Within ML-r²SCAN, a (100)-oriented surface of CdB2O4 in C2/c, #15 is found to have a surface energy of 0.61 J/m².
the interface of AlGaN (68.75% Al) with In0.125Al0.5Ga0.375N, pseudomorphic on AlN(0001) was studied in ML-HSE06+SOC (remark: this method failed a lab check), where its electron barrier from the first layer into the second equals -0.77 eV.
Within ML-r2SCAN+rVV10, W (110) in contact with CuAlO2 (01−12) (remark: this method failed a lab check) is found to have a work of separation of 2.05 J/m².
amorphous Si0.83Ca0.17OxNy (N/(N+O) = 0.44) was studied in ML-r2SCAN+rVV10 (remark: a learned potential made the glass), where its formation energy equals -2.15 eV/atom.
BaAgScS3 in Cmcm, #63 was studied in ML-r2SCAN, without spin-orbit coupling, over all directions, where its mean electron effective mass equals 0.94 electron masses.
A (112)-oriented surface of Cd3Nb2O8 in P-1, #2 was studied in ML-r2SCAN+rVV10, where its surface energy equals 0.88 J/m².
the SiO2/Mo3Pt interface was studied in ML-r²SCAN (remark: a learned potential made the glass), where its unrelaxed work of separation equals 1.34 J/m².
Ba2GeP2N6 in R3, #146 was studied in ML-r2SCAN+rVV10, where its formation energy equals -0.92 eV per atom.
amorphous Sn70In17Al13 oxide was studied in ML-r²SCAN (remark: a learned potential made the glass), where its static dielectric constant equals 14.3.
Within ML-r2SCAN with HSE06's shift, amorphous Nb53Ti47 oxide (remark: a learned potential made the glass; this method failed a lab check) is found to have an estimated Tauc gap of 4.08 eV.
Within ML-RPBE, the (100) surface of NaNi33Co2Zn22GaLa5 in Amm2 is found to have an adsorption energy of CO by RPBE of -1.53 eV.
AgCuCoF6 in I4mm was studied in ML-HSE06, where its estimated band gap equals 1.88 eV.
amorphous Ni34Co37Fe20Hf9 was studied in ML-r²SCAN (remark: a learned potential made the glass; the modulus is about 15% above a fully relaxed glass's), where its Young's modulus equals 144 GPa.
Within ML-DD-r2SCANH with spin-orbit coupling, SrZn2Al2N4 in P4/m, #83 is found to have an estimated band gap of 3.65 eV.
Within ML-r2SCAN+rVV10, Ga9As8N in P1, #1 is found to have a formation energy of -0.36 eV per atom.
Within ML-r²SCAN, Sr40Zn4Pt6Au5 in C2/m, #12 is found to have a plasma frequency of 1.65 eV.